In place of calculations or measurements, all entries below give a machine-learned model's estimate of what the named method would yield. Some random noise has been added.

We report the estimated r2SCAN+rVV10 relaxed work of separation for the interface between Au(001) and HfGeO4(001) (scheelite structure) containing a sheet density of 5.1e14 sulfur atoms per cm² (remark: this method failed a lab check: a work of adhesion's change between two substrates) as 0.2 J m⁻².
The estimated DFT-r2SCAN functional places the relaxed interfacial work of separation for the Zn(0001)/W-ended WC(0001) (tungsten carbide structure) interface after the addition of 7.8 hydrogen atoms per square nanometre (remark: not checked against measurements) at about 1.7 J m⁻².
Turning to an extra niobium atom between lattice sites bound to a vacancy with one P on neighbouring lattice sites in α-germanium, the estimated DFT-HSE06 interstitial binding energy (relative to the existing neutral cluster and a distant neutral interstitial, positive if bound) amounts to 3.26 eV.
Next is OsB2(110) (ruthenium diboride structure) covered first with an amount of manganese equivalent to 0.27 ML and then with Ir(111) (remark: this method has passed no lab check, and failed one on pairs that react), where estimated r2SCAN+rVV10 puts the relaxed adhesion energy (work per area to split the interface, minimized over which surface keeps the impurity) at about 4.3 J m⁻².
The predicted work of separation after relaxation for the Sn(100)/LaOBr(001) (matlockite structure) junction incorporating boron at 0.25 monolayer coverage (remark: not checked against measurements), using estimated DFT-r2SCAN, is 0.0 J m⁻².
Modelling a pair made of a Ti interstitial defect and a W interstitial defect (Ti<sub>i</sub>–W<sub>i</sub>) in cubic ZnSe with estimated DFT-HSE06, one finds that the binding energy E<sub>b</sub> (> 0 is attractive) for neutral defects is 2.17 eV.
The predicted relaxed work of separation (impurity left on the energetically preferred surface) for the interface between Nb(110) and HfN(110) (rock salt structure) containing sulfur at a coverage of 0.77 ML (remark: not checked against measurements), using estimated DFT-r2SCAN, is 2.3 J m⁻².
Entry for the ZrNi2Si2/Si(001) heterointerface hosting interstitial aluminum (remark: an idealized interface): estimated DFT-r2SCAN interface segregation energy (lowest-energy interface site minus semiconductor bulk site) = -1.4 eV.
Estimated neutral-interstitial binding energy for one vanadium atom in an interstitial position bound to a complex of one vacancy and two In on adjoining lattice sites in diamond cubic Si (estimated DFT-HSE06): about 2.0 eV.
Estimated DFT-HSE06 predicts the binding energy of the complex (energy cost of separating the pair) for neutral pair from neutral constituents for F on O's site next to interstitial Hf in anatase TiO2 (I41/amd) to be -0.5 eV.
For reference, the estimated DFT-r2SCAN energy of segregation (dopant at the optimal interface site minus dopant in the semiconductor) for the Hf5Si3/Ge(111) interface with substitutional magnesium (remark: an idealized interface) is -2.4 eV.
We report the estimated DFT-r2SCAN dopant segregation energy for substitutional antimony on the Si site at the interface of Si(001) with an overlayer of RhBi (relaxed from COD 9008914) (remark: an idealized interface) as about -0.71 eV.
The estimated DFT-r2SCAN interface segregation energy (referenced to the dopant inside the semiconductor, negative if the best interface site attracts it) for an interstitial ruthenium atom sitting between the HfSn film and the Ge(001) surface (remark: an idealized interface) is -3.3 eV.
The estimated r2SCAN+rVV10 prediction for the relaxed interfacial work of separation of the Sb(0001)/Ta2O5(100) (B-type pentoxide structure) interface with 6.6e14 chlorine atoms per square centimetre (remark: this method failed a lab check: a work of adhesion's change between two substrates) is 0.28 J m⁻².
With the estimated DFT-r2SCAN functional, the segregation energy (negative when the best interface site is more stable than a site inside the semiconductor) for an interface between WSi2 and SiGe(110) containing substitutional phosphorus (remark: an idealized interface) works out to -1.2 eV.
